# Properties predicted by machine learning for materials that may not exist (not simulated directly)

Crystal, Functional, Remark, Zero-frequency dielectric constant
amorphous Y2O3-doped La2O3 (24 mol% Y2O3), ML-r2SCAN, a learned potential made the glass, 24.5
amorphous P8Te92, ML-r2SCAN, a learned potential made the glass, 38.9
amorphous Ta2O5-TeO2-B2O3 (molar ratio 40:57.1:2.9), ML-r2SCAN, a learned potential made the glass, 19.9
amorphous S67Hf21In12, ML-r2SCAN, a learned potential made the glass, 16.6
amorphous Ga0.9B0.1O0.3N0.8, ML-r2SCAN, a learned potential made the glass, 12.1
amorphous P2O5-SiO2-Bi2O3 (molar ratio 36.8:49.6:13.5), ML-r2SCAN, a learned potential made the glass, 7.20
amorphous Ge50S34Sb16, ML-r2SCAN, a learned potential made the glass, 23.2
amorphous Ti41S33Te26, ML-r2SCAN, a learned potential made the glass, 24.6